Estimates from a network trained on simulations for known or invented materials

When PdAg$_2$Ca$_6$Ba$_3$ in Pbam is calculated with ML-r2SCAN, the predicted E$_{gap}$ is 0.00 eV.